Machine-learning estimates, not calculations

ML-predicted r²SCAN+rVV10 run on P4/mmm NbRu(101) on Pnma Cr3C2(101) finished: ideal work of separation (W_sep) = 4.91 J/m2
ML-predicted r²SCAN+rVV10 run on NaN3(11-20) [R-3m] on top of InGaO3(0001) [P6_3/mmc] finished: ideal work of separation (W_sep) = 0.53 J/m2